Learned estimates of DFT results for real and hypothetical materials (not first-principles results):

[ML-r2SCAN+U and HSE06] Ac3AlCr2Ni3O12 (space group No. 2): ε(0) = 19
[ML-HSEsol] Nb2NiO6 (space group No. 2): ε(0) = 17
[ML-r2SCAN] O3SbTl (space group No. 182): ε(0) = 12
[ML-r2SCAN+U and HSE06] Ca2ZnNi3Hg2F16 (space group P21): ε(0) = 8
[ML-r2SCAN+U, with HSE06's ε∞] UVO4 (space group C2/m): ε(0) = 16
[ML-r2SCAN] NaBiTi2O6 (space group I4mm): ε(0) = 36
[ML-r2SCAN+rVV10 and PBEsol+U] InSiSnPbS4 (space group P-1): ε(0) = 33
[ML-r2SCAN] HfO6SrTe (space group No. 119): ε(0) = 11
[ML-r2SCAN and r2SCAN+rVV10] Ba4TeSe3 (space group Pmmm): ε(0) = 12
[ML-r2SCAN and r2SCAN+rVV10] Ra8Ca4Te9Se3 (space group C2): ε(0) = 12
[ML-r2SCAN] CaP4 (space group No. 14): ε(0) = 12
[ML-PBEsol] CsY5Si5B4O24 (space group P-1): ε(0) = 10
[ML-r2SCAN+U, with HSE06's ε∞] CaLaCrZrO6 (space group P-1): ε(0) = 24
[ML-r2SCAN+U and HSE06] Ca5MnO6 (space group C2/m): ε(0) = 20
[ML-PBEsol+U] TlC4O2F2 (space group P-1): ε(0) = 7
[ML-r2SCAN] AlBeLiSe4Zn (space group No. 7): ε(0) = 8